Machine-learning estimates, not calculations

- film of orthorhombic NiSi(001) on monoclinic BiVO4(010): estimated r2SCAN+rVV10 (remark: this method failed a lab check: work of separation) ideal work of separation 1.47 J/m^2
- film of orthorhombic SrSn(010) on rhombohedral CuAlO2(01-12): estimated r2SCAN+rVV10 (remark: this method failed a lab check: work of separation) ideal work of separation 0.82 J/m^2
- Hf(0001) on TiSi2(111) (C49 structure): estimated r2SCAN+rVV10 (remark: this method has passed no lab check, and failed one on pairs that react) ideal work of separation 3.79 J/m^2
- film of Ru(0001) on AlF3(01−12): estimated r2SCAN+rVV10 (remark: this method failed a lab check: a work of adhesion's change between two substrates) ideal work of separation 0.45 J/m^2
- film of orthorhombic IrSi(101) on CsCl-type SmRh(111): estimated r2SCAN+rVV10 ideal work of separation 3.54 J/m^2
- P21/m Pt6Si5(001) on P42/mmc PtS(110): estimated r2SCAN+rVV10 (remark: this method failed a lab check: work of separation) ideal work of separation 2.36 J/m^2
- Cr(110) on MoN(0001) (δ-MoN structure): estimated r2SCAN+rVV10 (remark: this method has passed no lab check, and failed one on pairs that react) ideal work of separation 4.58 J/m^2
- film of trigonal Cs2PtC2(10-10) on hexagonal perovskite Ba5Nb4O15(0001): estimated r2SCAN+rVV10 ideal work of separation 0.52 J/m^2
- film of cubic SrPd2(111) on tetragonal MgF2(101): estimated r2SCAN+rVV10 (remark: this method failed a lab check: work of separation) ideal work of separation 0.8 J/m^2
- film of cubic RbBr(110) on orthorhombic HfGeTe4(010): estimated r2SCAN+rVV10 ideal work of separation 0.18 J/m^2
- film of cubic ZrRh3(111) on cubic MgAg(111): estimated r2SCAN+rVV10 ideal work of separation 2.82 J/m^2
- film of α-Ga(100) on tetragonal WSi2(110): estimated r2SCAN+rVV10 ideal work of separation 2.39 J/m^2
- film of WC-type MoP(10-11) on cubic NaCl(100): estimated r2SCAN+rVV10 (remark: this method failed a lab check: work of separation) ideal work of separation 0.44 J/m^2
- film of orthorhombic Ir2Si(001) on orthorhombic Sb2S3(101): estimated r2SCAN+rVV10 (remark: this method failed a lab check: work of separation) ideal work of separation 2.04 J/m^2
- film of hexagonal V2AlC(10-10) on A15 Cr3Si(100): estimated r2SCAN+rVV10 ideal work of separation 3.12 J/m^2
- film of A15 Nb3Au(100) on cementite-type Cr3C(011): estimated r2SCAN+rVV10 ideal work of separation 4.83 J/m^2